compound; symmetry; theory; DOS(EF) [per eV per atom]
Ho4IrNi3Y2; P-4m2; ML-r2SCAN meta-GGA; 0.76
SnZn3La; I4mm; ML-r2SCAN meta-GGA; 0.248
NiGa8MnMg21Ca; R3m; ML-r2SCAN meta-GGA; 0.303
NiPt5Si12; C2/m; ML-r2SCAN+rVV10; 0.206
BaPdSn5; P4/mmm; ML-r2SCAN meta-GGA; 0.443
Fe2Ta4As; Fd-3m; ML-r2SCAN meta-GGA; 0.473
Sc8Mo2Al; P4/nmm; ML-r2SCAN meta-GGA; 0.80
CaAgZn2Sn2; P-3m1; ML-r2SCAN meta-GGA; 0.323
Al2Ir2Y; I4/mmm; ML-r2SCAN meta-GGA; 0.419
BeTi5SiTe5C; R3m; ML-r2SCAN meta-GGA; 0.306
Co7FeSi16; Fm-3m; ML-r2SCAN meta-GGA; 0.313
Sr11ZnGa3Si6RuO6; P4/nmm; ML-r2SCAN meta-GGA; 0.151
Ga2PdPt3; Pmc2_1; ML-r2SCAN meta-GGA; 0.316
SnIrRh6; R-3m; ML-r2SCAN meta-GGA; 1.07
La2CaBaTe4; P2/m; ML-r2SCAN+rVV10; 0.485
InMg2Y2; R-3m; ML-r2SCAN meta-GGA; 0.81
FeUP2; R-3; ML-r2SCAN meta-GGA; 0.561
ZrSPo; Immm; ML-r2SCAN meta-GGA; 0.126
Cu7Zr3; C2/m; ML-r2SCAN meta-GGA; 0.576
Ba14In10Ge2Au5; I4/mmm; ML-r2SCAN meta-GGA; 0.487
Ta3Sc2Ir; Pnnm; ML-r2SCAN meta-GGA; 0.85
BiSn2Zr2La6Sb; Immm; ML-r2SCAN meta-GGA; 0.73
Mg6P2NS; P21/c; ML-r2SCAN+rVV10; 0.187
NiCa2B2; P-3m1; ML-r2SCAN meta-GGA; 0.436
TbSe (terbium monoselenide); Fm-3m; ML-r2SCAN+rVV10; 0.462
Sc9Ag2Ba3; Immm; ML-r2SCAN meta-GGA; 0.86
IrRh5; Cmmm; ML-r2SCAN meta-GGA; 1.11
Al4Ir3Pt; P1; ML-r2SCAN meta-GGA; 0.231
Ni12MnGe3; P4/mmm; ML-r2SCAN meta-GGA; 0.622
SnZnFe7Zr3; R3m; ML-r2SCAN meta-GGA; 0.551
HfLa2CaP4; P2/m; ML-r2SCAN+rVV10; 0.095
AlLaSb; P4/nmm; ML-r2SCAN meta-GGA; 0.464